ML estimates for known or invented materials (not first-principles results)

Sr(111) on Ti5Si3(10−10) (Mn5Si3 structure) was studied in ML-r²SCAN+rVV10 (remark: this method failed a lab check), where its interface separation energy equals 1.81 J m⁻².
ZnGeTe glass (atomic ratio Zn:Ge:Te = 15:37:48) was studied in ML-r²SCAN with HSE06's shift (remark: a learned potential made the glass; this method failed a lab check), where its estimated Tauc bandgap Eg equals 0.53 eV.